Rough figures, taken from calculations and perturbed at random

formula	system	method	remark	(−3/−4) CTL above the VBM [eV]
4H-carborundum	complex of a vacant Si site and a vanadium dopant on a Si site	approximate HSE	vanadium_Si–v_Si(-4) may not be converged; vanadium_Si–v_Si can rearrange into a lower defect	2.89